Within ML-DFT (r2SCAN), the (0001) surface of Al2Si in P3 is found to have a workfunction of 4.21 eV. Within ML-DFT (r2SCAN), a (100)-oriented surface of ZnRh<sub>5</sub>Si in P4/mmm, #123 is found to have a workfunction of 4.62 eV. Within ML-DFT (r2SCAN), a (130)-oriented surface of RuIn in Cmcm, #63 is found to have a workfunction of 4.32 eV. A (103)-oriented surface of Mn<sub>3</sub>Rh<sub>4</sub>Ti in P4/mmm, #123 was studied in ML-DFT (r2SCAN), where its workfunction equals 4.27 eV. Within ML-DFT (r2SCAN), a (10-10)-oriented surface of RhScAs in P-62m, #189 is found to have a workfunction of 3.78 eV. Within ML-DFT (r2SCAN), a (001)-oriented surface of YPt<sub>3</sub>Sr<sub>3</sub> in Cmcm, #63 is found to have a workfunction of 2.78 eV. A (001)-oriented surface of Pt<sub>4</sub>Ir<sub>2</sub>CoZn<sub>2</sub>Mg<sub>8</sub> in Pmm2, #25 was studied in ML-DFT (r2SCAN), where its workfunction equals 4.11 eV. Within ML-DFT (r2SCAN), a (010)-oriented surface of YP<sub>4</sub>Al in Cmmm, #65 is found to have a workfunction of 4.56 eV. A (111)-oriented surface of Pd<sub>4</sub>Ni<sub>3</sub>Co in C2/m, #12 was studied in ML-DFT (r2SCAN), where its workfunction equals 4.60 eV. A (001)-oriented surface of MoNaN<sub>2</sub> in Pbca, #61 was studied in ML-DFT (r2SCAN), where its workfunction equals 3.39 eV. Within ML-DFT (r2SCAN), the (01-11) surface of V2PdAg2N in P-3m1 is found to have a workfunction of 4.22 eV. The (103) surface of Am2Ti2O5S2 in I4/mmm was studied in ML-DFT (LDA), where its workfunction equals 4.95 eV. The (106) surface of Se7Ru5 in P4/mmm was studied in ML-DFT (r2SCAN), where its workfunction equals 5.00 eV. Within ML-DFT (r2SCAN), a (20-21)-oriented surface of Mg<sub>5</sub>Ca in P6/mmm, #191 is found to have a workfunction of 3.48 eV. A (10-17)-oriented surface of WTi<sub>2</sub>B<sub>2</sub>C<sub>2</sub> in R-3m, #166 was studied in ML-DFT (r2SCAN), where its workfunction equals 4.21 eV. Within ML-DFT (r2SCAN), a (111)-oriented surface of Cu<sub>3</sub>Sc in Pm-3m, #221 is found to have a workfunction of 3.90 eV.